Properties predicted by machine learning (not calculations):

Q: What does ML-r2SCAN with HSE06's shift give for germanium-arsenic-antimony-sulfur glass (20 at.% Ge, 32 at.% As, 27 at.% Sb and 21 at.% S) (remark: a learned potential made the glass; this method failed a lab check)?
A: The estimated Tauc gap is 0.54 eV.

Task: estimate the ML-r2SCAN result for a dilute solid solution of aluminum in bcc hafnium.
Answer: heat of solution from its element -0.55 eV